Estimates for ideal, clean interfaces

ML-r²SCAN+rVV10 run on Nb₂O₅(100) (C2/c)/Ca₂Ga₂O₅(010) (Ima2) stack finished: W_sep = 1.3 J/m2
ML-r²SCAN+rVV10 run on C2/c BiO2(111) on I4/mmm Sr2TiO4(110) finished: W_sep = 1.5 J/m2
ML-r²SCAN+rVV10 run on PrMg(110) (Pm3̄m)/Ti₈Se₃(001) (C2/m) stack finished: W_sep = 2.1 J/m2
ML-r²SCAN+rVV10 run on Ccce AuSn4(110) on Pmn21 AgCd2GaS4(100) (remark: this method failed a lab check: work of separation) finished: W_sep = 0.8 J/m2
ML-r²SCAN+rVV10 run on NbIr₃(110) (Pm3̄m)/LiBr(100) (Fm3̄m) stack (remark: this method failed a lab check: work of separation) finished: W_sep = 1.2 J/m2
ML-r²SCAN+rVV10 run on Ag(110) (Fm3̄m)/TaN(101̄0) (P6̄2m) stack finished: W_sep = 2.5 J/m2
ML-r²SCAN+rVV10 run on Al(111) on Ti-terminated Ti₅Si₃(101̄1) (Mn5Si3 structure) (remark: this method has passed no lab check, and failed one on pairs that react) finished: W_sep = 3 J/m2
ML-r²SCAN+rVV10 run on BiTaO₄(100) (Pnna)/KAlF₄(102) (P4/mbm) stack finished: W_sep = 0.6 J/m2
ML-r²SCAN+rVV10 run on Fm-3m LaMg3(110) on Fm-3m Yb(100) finished: W_sep = 1.6 J/m2
ML-r²SCAN+rVV10 run on Y₄C₅(100) (Pbam)/LaRu₂(100) (Fd3̄m) stack finished: W_sep = 2.3 J/m2
ML-r²SCAN+rVV10 run on VTc(111) (Pm3̄m)/ThTe(111) (Pm3̄m) stack finished: W_sep = 3.7 J/m2
ML-r²SCAN+rVV10 run on CuAlSe₂(103) (I4̄2d)/B₆O(011̄2) (R3̄m) stack finished: W_sep = 1.5 J/m2